Estimated by a model fitted to DFT

4H-SiC (No. 186), Cu-Al pair (Cu_Si–Al_Si) | ML-estimated HSE06 (remark: shallow levels aren't counted) | (-2/-3) charge transition level above the VBM: 1.8 eV